Crystal & Space group & Case & Functional & Remark & E_form (EF at midgap) [eV] \\
\hline
orthorhombic potassium metatitanate & #63 & chromium replacing titanium (Cr_Ti), in the growth regime where the defect forms most readily & ML-r²SCAN with HSE06 band edges & further charges may be stable & 0.20 \\